Within ML-HSE06 + spin-orbit coupling, Al0.9375Ga0.0625As0.1875P0.8125/AlAs1−xPx (x = 0.875), pseudomorphic on GaP(001) (remark: this method failed a lab check) is found to have a valence-band offset (Al0.9375Ga0.0625As0.1875P0.8125 minus AlAs0.125P0.875) of 0.09 eV.